Surrogate-model predictions

ML-predicted HSE06 predicts that the Al vacancy neighboring Al on the N site in wurtzite aluminum nitride (remark: shallow levels aren't counted) has a transition level above valence band (0/-1) of 3.63 eV.

surrogate r²SCAN gives vacancy-mediated Br diffusion on the Si sublattice in diamond-cubic silicon (charge state -1) a migration barrier of 1.63 eV.

ML-predicted HSE06 gives a substitutional Sc impurity at the Si site neighboring a substitutional S impurity at the O site in alpha-quartz silica a binding energy (positive if they attract) (between neutral defects) of 2.2 eV.

estimated HSE06 gives the Co interstitial neighboring a substitutional Be impurity at the Sc site in cubic scandium oxide (remark: shallow levels aren't counted) a transition level above valence band (+1/0) of 3.27 eV.

ML-estimated HSE06 predicts that interstitial C next to interstitial Ga in wurtzite GaN in P63mc has a binding energy (positive if they attract) (C_i(-1) + Ga_i(+1) + e⁻ → C_i–Ga_i(-1)) of 2.55 eV.

ML-HSE06 gives the Ge–vacancy pair in carbon in Fd3̄m, #227 (remark: shallow levels aren't counted) a transition level above valence band (-1/-2) of 3.04 eV.

ML-HSE06 gives the Cu interstitial neighboring a substitutional Mg impurity at the Zr site in ordered Hf₀.₅Zr₀.₅O₂ in Pc, #7 (modeled as an ordered alloy) a binding energy (positive if they attract) (Fermi level at the conduction band's bottom) of 0.17 eV.

estimated HSE06 gives O on As's site next to O on As's site in zinc-blende GaAs in F-43m a binding energy (positive if they attract) (Fermi level at the conduction band's bottom) of 0.4 eV.

surrogate HSE06 gives a substitutional Te impurity at the O site neighboring a substitutional S impurity at the O site in wurtzite zinc oxide a binding energy (positive if they attract) (S_O(0) + Te_O(+1) → S_O–Te_O(+1)) of 0.4 eV.

surrogate HSE06 predicts that a substitutional Si impurity at the Cu site neighboring a substitutional Mg impurity at the Cu site in cuprite (cuprous oxide) has a binding energy (positive if they attract) (Fermi level at the conduction band's bottom) of 0.42 eV.

ML-estimated HSE06 predicts that a substitutional Nb impurity at the Zr site neighboring a substitutional I impurity at the O site in baddeleyite (zirconia) has a binding energy (positive if they attract) (between neutral defects) of 1.22 eV.

ML-predicted HSE06 predicts that the H interstitial neighboring a substitutional Be impurity at the Al site in sapphire (alumina) has a binding energy (positive if they attract) (between neutral defects) of 6.12 eV.